ML estimates.

amorphous Al0.84Hf0.11B0.05O1.419N0.091 was studied in ML-r²SCAN (remark: a learned potential made the glass), where its total dielectric constant (electronic + ionic) equals 9.6.
Within ML-r²SCAN, amorphous Ge19Sb9Se36Te36 (remark: a learned potential made the glass) is found to have a total dielectric constant (electronic + ionic) of 18.0.
amorphous Si64Mg36 oxynitride with 30% N was studied in ML-r²SCAN (remark: a learned potential made the glass), where its total dielectric constant (electronic + ionic) equals 7.7.
Within ML-r²SCAN, amorphous Mg51Sn22In21Al6 oxide (remark: a learned potential made the glass) is found to have a total dielectric constant (electronic + ionic) of 12.9.
Within ML-r²SCAN, amorphous 46.2ZnO–46.2SiO2–7.5Ga2O3 (mol%) (remark: a learned potential made the glass) is found to have a total dielectric constant (electronic + ionic) of 7.9.
amorphous Zr46Hf27Si15Co12 oxide was studied in ML-r²SCAN (remark: a learned potential made the glass), where its total dielectric constant (electronic + ionic) equals 17.6.
amorphous In77Sn18Mg5 oxide was studied in ML-r²SCAN (remark: a learned potential made the glass), where its total dielectric constant (electronic + ionic) equals 15.8.
Within ML-r²SCAN, amorphous Si59Hf23Al18 oxynitride with 50% N (remark: a learned potential made the glass) is found to have a total dielectric constant (electronic + ionic) of 10.3.
amorphous 79.4HfO2–14.8SnO2–5.8Ta2O5 (mol%) was studied in ML-r²SCAN (remark: a learned potential made the glass), where its total dielectric constant (electronic + ionic) equals 18.4.
amorphous Hf84Ta16 oxide was studied in ML-r²SCAN (remark: a learned potential made the glass), where its total dielectric constant (electronic + ionic) equals 19.4.
amorphous P54Te46 was studied in ML-r²SCAN (remark: a learned potential made the glass), where its total dielectric constant (electronic + ionic) equals 26.0.
Within ML-r²SCAN, amorphous Ge11Ga11Te78 (remark: a learned potential made the glass) is found to have a total dielectric constant (electronic + ionic) of 27.9.
Within ML-r²SCAN, amorphous 73.3HfO2–22SrO–4.7B2O3 (mol%) (remark: a learned potential made the glass) is found to have a total dielectric constant (electronic + ionic) of 16.0.
amorphous 63SiO2–20.5Bi2O3–16.4B2O3 (mol%) was studied in ML-r²SCAN (remark: a learned potential made the glass), where its total dielectric constant (electronic + ionic) equals 8.7.
amorphous Mg51Hf49 oxynitride with 50% N was studied in ML-r²SCAN (remark: a learned potential made the glass), where its total dielectric constant (electronic + ionic) equals 18.1.
Within ML-r²SCAN, amorphous Ta52Zr29Hf12Ti7 oxide (remark: a learned potential made the glass) is found to have a total dielectric constant (electronic + ionic) of 20.3.
amorphous Ge16Sb15Se45Nb24 was studied in ML-r²SCAN (remark: a learned potential made the glass), where its total dielectric constant (electronic + ionic) equals 20.6.
Within ML-r²SCAN, amorphous Ge48S48Te4 (remark: a learned potential made the glass) is found to have a total dielectric constant (electronic + ionic) of 17.7.
amorphous Bi61In2Se37 was studied in ML-r²SCAN (remark: a learned potential made the glass), where its total dielectric constant (electronic + ionic) equals 36.5.
Within ML-r²SCAN, amorphous Cu52La28Ca20 oxide (remark: a learned potential made the glass) is found to have a total dielectric constant (electronic + ionic) of 17.0.
amorphous 91.3TiO2–8.7Ga2O3 (mol%) was studied in ML-r²SCAN (remark: a learned potential made the glass), where its total dielectric constant (electronic + ionic) equals 27.4.
Within ML-r²SCAN, amorphous Sn51Zn30In13Si6 oxide (remark: a learned potential made the glass) is found to have a total dielectric constant (electronic + ionic) of 14.2.
amorphous 61.1SnO2–19.8K2O–19.2SiO2 (mol%) was studied in ML-r²SCAN (remark: a learned potential made the glass), where its total dielectric constant (electronic + ionic) equals 10.1.
amorphous Zr0.73Y0.27O1.499N0.244 was studied in ML-r²SCAN (remark: a learned potential made the glass), where its total dielectric constant (electronic + ionic) equals 23.9.